Learned estimates of DFT results for materials that may not exist

At the ML-r2SCAN+rVV10 level, AgInS2(101) [I-42d] on top of AgLaOS(102) [P4/nmm] (remark: this method failed a lab check) shows a work of separation of 0.87 J/m².
At the ML-r2SCAN+rVV10 level, Pmc21 AlInN2(010) [wurtzite (10-10)] on I4/mmm K2HgO2(001) (remark: this method failed a lab check) shows a work of separation of 0.70 J/m².
According to ML-r2SCAN+rVV10, OsAl2(101) [I4/mmm] on top of CdSe(110) [F-43m] (remark: this method failed a lab check) has a work of separation of 1.48 J/m².
At the ML-r2SCAN+rVV10 level, TbMg(110) [Pm-3m] on top of InSb(110) [F-43m] (remark: this method failed a lab check) shows a work of separation of 1.68 J/m².
According to ML-r2SCAN+rVV10, P63/mmc AgCoO2(0001) on P4/nmm SnO(001) (remark: this method failed a lab check) has a work of separation of 1.33 J/m².
At the ML-r2SCAN+rVV10 level, Ba2CaWO6(001) [I4/m] on top of RbHoO2(10-14) [R-3m] (remark: this method failed a lab check) shows a work of separation of 1.56 J/m².
According to ML-r2SCAN+rVV10, Pm-3m Ti3AlC(100) on Cmcm NbB(001) (remark: this method failed a lab check) has a work of separation of 4.33 J/m².
At the ML-r2SCAN+rVV10 level, P21 HfZrO4(001) [ferroelectric hafnia (100)] on Pnma TiB(001) (remark: this method failed a lab check) shows a work of separation of 3.25 J/m².